KAuNpSe3 (space group Cmcm), neutral Se vacancy, Se-rich; ML-r²SCAN+rVV10; formation energy: 2.27 eV
Ge(100) on a BaS₃(101) substrate; ML-r²SCAN+rVV10 with HSE06 band edges; valence offset (film less substrate): 1.49 eV
La9Zn21Os8Ru4 (space group Pmmm); ML-r²SCAN; bulk modulus: 106 GPa
amorphous SiO2/HfO2 with an oxide layer of Ho; ML-r²SCAN (remark: a learned potential made the glass; this method failed a lab check; the HfO2 is largely crystalline); threshold shift: -0.340 V
film of TbAs(100) on Sr₂TiO₄(001); ML-r²SCAN+rVV10 with HSE06 band edges (remark: this method failed a lab check; 4f levels left out); electron barrier: 0.39 eV
Tm4Lu4Se9S3 (space group R3); ML-r²SCAN+rVV10; mean lattice thermal conductivity with one isotope of each element at 300 K by the Boltzmann equation in r2SCAN: 2.22 W/(m K)
monolayer BiOI on Nb2CS2; ML-r²SCAN+rVV10; unrelaxed work of separation: 0.26 J/m²
orthorhombic CoZrSi (space group Imm2, No. 44); ML-r²SCAN; mean linear thermal expansion at 300 K: 8.2 ppm/K
B₁₃C₂(01-15) on ZnGeN₂(010); ML-r²SCAN+rVV10 (remark: this method failed a lab check); work of separation: 3.56 J/m²
tetragonal Au₈Sc₂Te (space group P4/mmm, No. 123); ML-r²SCAN; shear modulus: 24.5 GPa
amorphous Si0.8Ti0.2O2 on Ge; ML-r²SCAN with hybrid band edges (remark: a learned potential made the glass; this method failed a lab check); electron barrier: 2.87 eV
orthorhombic Tl₄As₃P (space group Pmm2, No. 25), neutral As vacancy defect, As-rich chemical potentials; ML-r²SCAN+rVV10; formation energy: 1.02 eV
Hg4Ge3TeSeS8 (space group P21/m); ML-HSE; electronic permittivity: 6.55
ErAu3 (space group Pm-3m), (211) surface; ML-r²SCAN; work function: 4.06 eV
Zn3Sn(CO3)4 (space group R32); ML-HSE; electronic permittivity: 3.29
Sr2YCo2GaO7 (space group Ima2); ML-r²SCAN+U and HSE06; electronic permittivity: 3.89
trigonal In₂ScN₃ (space group P-3m1, No. 164), interstitial Sc; ML-r²SCAN with HSE06 band edges (remark: further charges may be stable); transition level above valence band (+1/0): 1.88 eV
Zn0.1875Cd0.4375Mg0.375S/MgS on GaAs(001); ML-HSE06 + SOC (remark: this method failed a lab check); hole barrier from the first layer into the second: 0.68 eV
orthorhombic ZnMg₂O₃ (space group Cmc2₁, No. 36), Cu-on-Mg substitution; ML-HSE (remark: further charges may be stable); transition level above valence band (+1/0): 0.66 eV
CuAlS₂(110) on monoclinic MoO₂(10-1); ML-r²SCAN+rVV10 (remark: this method failed a lab check); work of separation: 1.05 J/m²
tetragonal ScLa₁₄Ca (space group P4/mmm, No. 123); ML-r²SCAN, quasi-harmonic to first order; mean linear thermal expansion at 300 K by r2SCAN: 13.0 10⁻⁶/K
I-42d CuInSe2(110) on I-42d MgSiAs2(101); ML-r²SCAN+rVV10 (remark: this method failed a lab check); work of separation: 0.85 J/m²
monoclinic AlNa₃Te₃ (space group P2₁/c, No. 14); ML-r²SCAN; hole mass: 1.53 m_e
orthorhombic PtPd₂Mg₈ (space group Immm, No. 71); ML-r²SCAN; shear modulus: 29.4 GPa